Surrogate-model predictions

I4/mmm KrF2(101) on R-3 ZnPdF6(01-12) was studied in surrogate r2SCAN+rVV10, where its ideal work of separation (W_sep) equals 0.3 J/m^2.
Within surrogate r2SCAN+rVV10, IrO2(100) (P42/mnm) deposited on AgCuS(001) (Cmcm) (remark: this method failed a lab check: work of separation) is found to have an ideal work of separation (W_sep) of 1.57 J/m^2.
Within surrogate r2SCAN+rVV10, NdGa2(10-11) (P6/mmm) deposited on Dy(10-10) (P63/mmc) is found to have an ideal work of separation (W_sep) of 2.25 J/m^2.
Sr2PdO3(001) (Immm) deposited on InF3(10-14) (R-3c) was studied in surrogate r2SCAN+rVV10, where its ideal work of separation (W_sep) equals 1.33 J/m^2.
Within surrogate r2SCAN+rVV10, the CoAl(110)/K-terminated cubic perovskite-type KMgF3(001) interface (remark: this method failed a lab check: a work of adhesion's change between two substrates) is found to have a separation work of 0.3 J/m^2.
Within surrogate r2SCAN+rVV10, Nb3Pt(100) (Pm-3n) deposited on SrMoO4(101) (I41/a) (remark: this method failed a lab check: work of separation) is found to have an ideal work of separation (W_sep) of 1.27 J/m^2.
Nb6C5(11-1) (C2/m) deposited on TaAs(103) (I41md) was studied in surrogate r2SCAN+rVV10, where its ideal work of separation (W_sep) equals 2.66 J/m^2.
Within surrogate r2SCAN+rVV10, P4/mmm SrNb4O6(001) on Im-3m V(110) is found to have an ideal work of separation (W_sep) of 2.2 J/m^2.
Within surrogate r2SCAN+rVV10, the Ce(001)/rock salt-type SrO(001) interface (remark: this method failed a lab check: a work of adhesion's change between two substrates) is found to have a separation work of 1.1 J/m^2.
TiGe2(111) (Fddd) deposited on CuAl2(101) (I4/mcm) was studied in surrogate r2SCAN+rVV10, where its ideal work of separation (W_sep) equals 2.3 J/m^2.
ZnSe2(100) (Pa-3) deposited on Ba2PdF6(100) (Cmce) was studied in surrogate r2SCAN+rVV10, where its ideal work of separation (W_sep) equals 0.82 J/m^2.
Within surrogate r2SCAN+rVV10, LaSeF(10-10) (P63/mmc) deposited on BiFeO3(11-20) (R3c) is found to have an ideal work of separation (W_sep) of 0.83 J/m^2.
Within surrogate r2SCAN+rVV10, Sb2Te(0001) (P-3m1) deposited on Mn3Ga(001) (I4/mmm) is found to have an ideal work of separation (W_sep) of 1.69 J/m^2.
Within surrogate r2SCAN+rVV10, BaMoO3(100) (Pm-3m) deposited on RuO2(110) (P42/mnm) is found to have an ideal work of separation (W_sep) of 2.17 J/m^2.
K2O(110) (Fm-3m) deposited on AgCd2GaS4(100) (Pmn21) was studied in surrogate r2SCAN+rVV10, where its ideal work of separation (W_sep) equals 1.08 J/m^2.
Within surrogate r2SCAN+rVV10, Cu3Al(100) (Pmmn) deposited on GaSb(111)B (F-43m) (remark: this method failed a lab check: work of separation) is found to have an ideal work of separation (W_sep) of 1.37 J/m^2.
Fm-3m Th(110) on Pnma Ca2Si(100) was studied in surrogate r2SCAN+rVV10 (remark: this method failed a lab check: work of separation), where its ideal work of separation (W_sep) equals 1.41 J/m^2.
Within surrogate r2SCAN+rVV10, Re(0001) (P63/mmc) deposited on RhF3(01-12) (R-3c) (remark: this method failed a lab check: work of separation) is found to have an ideal work of separation (W_sep) of 2.13 J/m^2.
RuO2(100) (P42/mnm) deposited on C(0001) (P63/mmc) was studied in surrogate r2SCAN+rVV10, where its ideal work of separation (W_sep) equals 0.38 J/m^2.
Within surrogate r2SCAN+rVV10, the Ir(111)/ilmenite-type ZnTiO3(10−14) interface (remark: this method failed a lab check: a work of adhesion's change between two substrates) is found to have a separation work of 1.44 J/m^2.
Within surrogate r2SCAN+rVV10, NbO(100) (Pm-3m) deposited on ZrCoBi(110) (F-43m) (remark: this method failed a lab check: work of separation) is found to have an ideal work of separation (W_sep) of 2.8 J/m^2.
Within surrogate r2SCAN+rVV10, YCo5(11-21) (P6/mmm) deposited on Ni3Se2(01-12) (R32) is found to have an ideal work of separation (W_sep) of 1.98 J/m^2.
RbHoS2(0001) (R-3m) deposited on BeTe(111)A (F-43m) was studied in surrogate r2SCAN+rVV10, where its ideal work of separation (W_sep) equals 0.26 J/m^2.
Within surrogate r2SCAN+rVV10, Ti3O(10-11) (P-31c) deposited on YbHg(110) (Pm-3m) is found to have an ideal work of separation (W_sep) of 2.32 J/m^2.